| Crystal | Symmetry | Case | Method | Result |
|---|---|---|---|---|
| calcium hexafluoroplatinate | R-3, No. 148 | T = 300 K | ML-r2SCAN | isotopically pure lattice thermal conductivity 1.76 W/(m K) |
| AgB2S4O15 | P2/m, No. 10 | T = 300 K | ML-r2SCAN | isotopically pure lattice thermal conductivity 1.10 W/(m K) |
| arsenic tritelluride | C2/m, No. 12 | T = 300 K | ML-r2SCAN | isotopically pure lattice thermal conductivity 1.16 W/(m K) |
| Bi7AlV24O72 | C2, No. 5 | T = 300 K | ML-r2SCAN | isotopically pure lattice thermal conductivity 0.90 W/(m K) |
| KSrZn2(BO3)2F | P-31c | at 300 K | ML-r2SCAN | isotopically pure lattice thermal conductivity 1.55 W/(m K) |
| Sc2TeS2 | Immm, No. 71 | - | ML-r²SCAN+rVV10 | mean lattice thermal conductivity with one isotope of each element at 300 K by the Boltzmann equation in r2SCAN 6.7 W/(m K) |
| Gd2SO6 | P212121, No. 19 | T = 300 K | ML-r2SCAN | isotopically pure lattice thermal conductivity 2.87 W/(m K) |
| Ca5Ge2N6 | F-43m | at 300 K | ML-r2SCAN | isotopically pure lattice thermal conductivity 3.6 W/(m K) |
| Cs2Bi8Sb4Se8S | C2/m, No. 12 | T = 300 K | ML-r2SCAN | isotopically pure lattice thermal conductivity 0.58 W/(m K) |
| aluminium vanadate | P21/c, No. 14 | T = 300 K | ML-r2SCAN | isotopically pure lattice thermal conductivity 8.5 W/(m K) |
| CsHf4O7N | P42/m, No. 84 | - | ML-r2SCAN | mean lattice thermal conductivity with one isotope of each element at 300 K by the Boltzmann equation in r2SCAN 3.8 W/(m K) |
| Li2ZnGeS4 | I-4 | - | ML-r²SCAN+rVV10 | mean lattice thermal conductivity with one isotope of each element at 300 K by the Boltzmann equation in r2SCAN 10.0 W/(m K) |
| CrZrSbS6 | P42nm, No. 102 | T = 300 K | ML-r²SCAN+U | isotopically pure lattice thermal conductivity 6.9 W/(m K) |
| CaIn2(As2O7)2 | P-1, No. 2 | T = 300 K | ML-r²SCAN+U | isotopically pure lattice thermal conductivity 1.61 W/(m K) |
| MgB2C2 | Cmce, No. 64 | temperature: 300 | ML-r2SCAN | mean lattice thermal conductivity with one isotope of each element at 300 K by the Boltzmann equation in r2SCAN 32.1 W/(m K) |
| olivine-type calcium thiosilicate | - | T = 300 K | ML-r²SCAN+rVV10 | isotopically pure lattice thermal conductivity 4.1 W/(m K) |
| Mg2In2S5 | P-3m1, No. 164 | - | ML-r²SCAN+rVV10 | mean lattice thermal conductivity with one isotope of each element at 300 K by the Boltzmann equation in r2SCAN 6.1 W/(m K) |
| NaSrSb | P4/nmm, No. 129 | T = 300 K | ML-r²SCAN+rVV10 | isotopically pure lattice thermal conductivity 2.40 W/(m K) |
| Al4VO7 | Cmcm, No. 63 | T = 300 K | ML-r²SCAN+U | isotopically pure lattice thermal conductivity 16.1 W/(m K) |
| AlGaGe2Os2 | R-3 | - | ML-r2SCAN | mean lattice thermal conductivity with one isotope of each element at 300 K by the Boltzmann equation in r2SCAN 3.7 W/(m K) |
| Ti2TlV4GeO16 | P-1, No. 2 | T = 300 K | ML-r2SCAN | isotopically pure lattice thermal conductivity 1.90 W/(m K) |
| CsSrTeAs3 | P212121, No. 19 | temperature: 300 | ML-r2SCAN | mean lattice thermal conductivity with one isotope of each element at 300 K by the Boltzmann equation in r2SCAN 0.54 W/(m K) |
| Gd2O(SeO3)2 | P42/ncm, No. 138 | temperature: 300 | ML-r2SCAN | mean lattice thermal conductivity with one isotope of each element at 300 K by the Boltzmann equation in r2SCAN 2.39 W/(m K) |
| Cu2ScVO4 | P-3m1, No. 164 | T = 300 K | ML-r²SCAN+U | isotopically pure lattice thermal conductivity 22.4 W/(m K) |